However they are worded, all statements below give machine-learned estimates of the named method's results, not calculations or measurements. Some random noise has been added.

The ML-estimated r2SCAN data give the bulk-to-interface transfer energy (dopant energy at the best interface site minus that in the semiconductor) for the Sb-on-Si substitution at the boundary between Si(111) and a film of Cu (remark: an idealized interface) as -0.6 eV.
For an interstitial Cr atom at the interface between Pt3Si and SiGe(001) (remark: an idealized interface), ML-estimated r2SCAN gives the segregation energy per dopant atom as -1.8 eV.
For an interstitial Li atom sitting between the ErAu film and the SiGe(110) surface (remark: an idealized interface), ML-estimated r2SCAN gives the best-site segregation energy as about -0.5 eV.
The value we adopt for the ML-estimated r2SCAN interface segregation energy of the Mo/Ge(001) heterointerface hosting an extra N atom between lattice sites (remark: an idealized interface) is -2.41 eV.
We consider the Mo_i defect at the interface between Hf5Si3 and Ge(111) (remark: an idealized interface), for which the ML-estimated r2SCAN segregation energy (best interface site versus semiconductor bulk, negative values favour pile-up) is about -2.57 eV.
Evaluating the segregation energy per atom (most stable interface position minus a position inside the semiconductor) for the Pd_i defect sitting between the ErAu film and the SiGe(110) surface (remark: an idealized interface) with ML-estimated r2SCAN gives -2.4 eV.
Evaluating the segregation energy (final minus initial energy as the dopant leaves the semiconductor interior for the best interface site) for an extra H atom between lattice sites at the interface that Ge(111) forms with CuSe2 (remark: an idealized interface) with ML-estimated r2SCAN gives -0.8 eV.
The ML-estimated r2SCAN functional places the segregation energy (dopant energy at the best interface site minus that inside the semiconductor) for a single Pd interstitial at an interface site in the amorphous Ta0.6Si0.4O2.3/Si(001) stack (remark: an idealized interface; a learned potential made the glass) at -0.57 eV.
Note on the Ni interstitial at the interface of Ge(110) with an overlayer of NbSi2 (remark: an idealized interface): bulk-to-interface segregation energy with ML-estimated r2SCAN is -2.58 eV.
In the case of a single Ge atom replacing Si at an interface site in the ErAu (relaxed from COD 1510124)/Si(111) stack (remark: an idealized interface), the interfacial dopant segregation energy from ML-estimated r2SCAN is -0.17 eV.
ML-estimated r2SCAN predicts the bulk-to-interface transfer energy (dopant energy at the best interface site minus that in the semiconductor) for the Nb_i defect at the buried interface of Ag3Sn-covered Si(001) (remark: an idealized interface) to be -1.22 eV.
In the case of an interstitial W atom placed at the RhGe (MnP type)-on-Si(001) interface (remark: an idealized interface), the minimum segregation energy (interface minus semiconductor interior, at the most favourable site) from ML-estimated r2SCAN is -1.6 eV.
With exchange and correlation described by ML-estimated r2SCAN, the solute segregation energy (energy with the dopant at its preferred interface site less that with it in the semiconductor) for an interstitial vanadium atom sitting between the ScGe film and the SiGe(110) surface (remark: an idealized interface) is about -1.4 eV.
